# Surrogate-model predictions (not simulated directly)

LuLiF4 [Pnma] by ML-r2SCAN+rVV10 -> cohesive energy 5.7 eV/atom
Fe2In12Zn4As12Se3S4 [P-1] by ML-r²SCAN -> cohesive energy 3.1 eV/atom
Zr5Sn10Ba6O16Se4S6 [I4/mmm] by ML-r²SCAN -> cohesive energy 5.4 eV/atom
NiCuS4 [P2/m] by ML-r2SCAN+rVV10 -> cohesive energy 3.8 eV/atom
Bi4KO8 [I4/m] by ML-r²SCAN -> cohesive energy 3.7 eV/atom
Fr8(NO2)(N3)7 [Pc] by ML-r²SCAN -> cohesive energy 3.9 eV/atom
AlTi2CsO6 [P321] by ML-r²SCAN -> cohesive energy 6.2 eV/atom
VMoTeAu3 [P3m1] by ML-r2SCAN+rVV10 -> cohesive energy 4.2 eV/atom